Estimates for ideal, clean interfaces

At the ML-predicted r2SCAN+rVV10 level, a BaSiF₆(11-20)/RbDyO₂(0001) stack shows a work of separation of 0.3 J/m².

According to ML-predicted r2SCAN+rVV10, a NaHoS₂(0001)/GeSe(100) stack has a work of separation of 0.3 J/m².